Task: estimate the ML-r²SCAN+rVV10 with HSE06 band edges result for a Pb(111)/TiO2-terminated BaTiO3(001) stack.
Answer: electron barrier 0.02 eV

Q: What does ML-r²SCAN+rVV10 with HSE06 band edges give for Sn(100) on BaO-ended BaZrO3(001) (cubic perovskite structure)?
A: The electron barrier is 1.33 eV.